Rough figures, taken from calculations and perturbed at random.

The short answer is that the approximate r2SCAN+rVV10 with HSE06 band edges CBM of BiOBr relative to SnSe2 for the BiOBr/SnSe2 vdW heterojunction is 0.0 eV.
Estimated CBM of Mo0.25W0.75Se2 relative to ZrSe2 for the MoxW1−xSe2 (x = 0.25)/ZrSe2 vdW heterojunction (approximate r2SCAN+rVV10 with HSE06 band edges): about 1.59 eV.
We consider the InOBr/MoxW1−xS2 (x = 0.5) vdW heterojunction, for which the approximate r2SCAN+rVV10 with HSE06 band edges CBM of InOBr relative to Mo0.5W0.5S2 is about -0.91 eV.
If you need the CBM of In2Se3-tet relative to MoSe2 for the In2Se3-tet/MoSe2 vdW heterojunction, approximate r2SCAN+rVV10 with HSE06 band edges gives 0.3 eV.
For the CBM of LaOI relative to phosphorene of the LaOI/phosphorene vdW heterojunction, approximate r2SCAN+rVV10 with HSE06 band edges yields about 1.55 eV.
Result for the CdPSe3/BiTeBr vdW heterojunction, approximate r2SCAN+rVV10 with HSE06 band edges level, CBM of CdPSe3 relative to BiTeBr: 1.6 eV.
The short answer is that the approximate r2SCAN+rVV10 with HSE06 band edges CBM of Mo0.75W0.25S2 relative to ZrS2 for Mo0.75W0.25S2 on ZrS2 is about 0.69 eV.
The approximate r2SCAN+rVV10 with HSE06 band edges prediction for the CBM of CaI2 relative to Bi2Se3 of CaI2 on Bi2Se3 is 2.69 eV.
Question: For the GaSe/SnS2 vdW heterojunction, what is the CBM of GaSe relative to SnS2 in approximate r2SCAN+rVV10 with HSE06 band edges? Answer: about 1.94 eV.
Note that the approximate r2SCAN+rVV10 with HSE06 band edges CBM of ZrNBr relative to BiClTe for ZrNBr on BiClTe is about 0.0 eV.
What does approximate r2SCAN+rVV10 with HSE06 band edges give for the CBM of WSSe relative to PtSe2 of WSSe on PtSe2? 0.48 eV.
